Neural-network predictions for materials that may not exist:

We ran ML-DFT-r2SCAN on Zr8Ga2O19 (space group P-4m2) (remark: without LO-TO splitting) and found that its top optical phonon is 759 cm⁻¹.
We ran ML-r2SCAN+U on ReCeBa2O6 (space group C2/m) (remark: without LO-TO splitting) and found that its top optical phonon is 758 cm⁻¹.
We ran ML-r2SCAN+U on BaCuVO3(PO4) (space group Pnma) (remark: without LO-TO splitting) and found that its top optical phonon is 1152 cm⁻¹.
When TiAg3KSe4 (space group P-43m) is calculated with ML-r2SCANh (remark: without LO-TO splitting), the top optical phonon is 318 cm⁻¹.
We ran ML-DFT-r2SCAN on ScY3O6 (space group R-3) (remark: without LO-TO splitting) and found that its top optical phonon is 634 cm⁻¹.
We ran ML-DFT-r2SCAN on Ru4Y2Ba10O23 (space group P1) (remark: without LO-TO splitting) and found that its top optical phonon is 763 cm⁻¹.
When Ir2CuY4RaO12 (space group C2/m) is calculated with ML-PBEsol+U (remark: without LO-TO splitting), the top optical phonon is 674 cm⁻¹.
When InAlLa2O6 (space group P-1) is calculated with ML-r2SCAN+U (remark: without LO-TO splitting), the top optical phonon is 708 cm⁻¹.
We ran ML-DFT-r2SCAN on BiKP2S6 (space group R3) (remark: without LO-TO splitting) and found that its top optical phonon is 598 cm⁻¹.
We ran ML-r2SCAN+U+rVV10 on NaUMn4V2In2I18 (space group C2/c) (remark: without LO-TO splitting) and found that its top optical phonon is 197 cm⁻¹.
When AgDy2LiS4 (space group Cmcm) is calculated with ML-DFT-r2SCAN (remark: without LO-TO splitting), the top optical phonon is 395 cm⁻¹.
We ran ML-r2SCAN+rVV10 on AlZnSbTe (space group Pmc21) (remark: without LO-TO splitting) and found that its top optical phonon is 328 cm⁻¹.
When Cs2TiHF7 (space group P21/m) is calculated with ML-DFT-r2SCAN (remark: without LO-TO splitting), the top optical phonon is 2813 cm⁻¹.
When In3RbSe5 (space group P2/m) is calculated with ML-DFT-HSE06 (remark: without LO-TO splitting), the top optical phonon is 243 cm⁻¹.
When InRbTe2 (space group P4/mbm) is calculated with ML-DFT-r2SCAN (remark: without LO-TO splitting), the top optical phonon is 193 cm⁻¹.
When Cs3SbSe3 (space group P213) is calculated with ML-r2SCAN+rVV10 (remark: without LO-TO splitting), the top optical phonon is 220 cm⁻¹.